# Estimates from a network trained on simulations for materials that may not exist

ML-r²SCAN+rVV10 with HSE06 band edges run on Sc2C(0001)/Ge(111) interface (remark: this method failed a lab check) finished: electron barrier height = 0.51 eV
ML-r2SCAN run on orthorhombic Y3RhB7(1 5 0) slab in Cmcm finished: E_vac − EF = 3.52 eV